Formula, Symmetry, System, Functional, Defect formation energy [eV]
LiFeCoSi, F-43m, "neutral point defect v_Fe, in the iron-rich limit", ML-DFT (r2SCAN), 0.00